Estimated by a model fitted to DFT

- sinoite (Si2N2O), Se_N-Ni_i complex: surrogate HSE06 (remark: shallow levels aren't counted) +1/-1 charge-state transition energy above the VBM 4.63 eV
- hexagonal La2O3, complex of a C_La substitution and a vacant O site: surrogate HSE06 (remark: shallow levels aren't counted) location of ε(+5/+4) above the valence band edge 0.17 eV
- m-HfO2, B_Hf-Cr_i complex: ML-HSE06 (remark: shallow levels aren't counted) (-2/-3) level measured from the valence band maximum 5.31 eV
- 4H-SiC, Co interstitial directly beside a single As atom replacing Si: estimated HSE06 (remark: shallow levels aren't counted) location of ε(+2/+1) above the valence band edge 1.86 eV
- CaF2 [Fm-3m], W on Ca's site next to Zn on Ca's site: ML-estimated HSE06 (remark: shallow levels aren't counted) -2/-3 level, VBM-referenced 8.81 eV
- monoclinic ZrO2 [P21/c], nearest-neighbor pair of a N interstitial and Ga in place of one Zr atom: estimated HSE06 (remark: shallow levels aren't counted) +1/0 level relative to the VBM 2.39 eV
- zinc-blende CdTe [F-43m], N_Te-Sn_Cd pair: surrogate HSE06 (remark: shallow levels aren't counted) +1/-1 ionization level above the VBM 1.11 eV
- diamond, B in place of one C atom paired with a vacant C site: estimated HSE06 (remark: shallow levels aren't counted) transition level above valence band (+1/0) 0.94 eV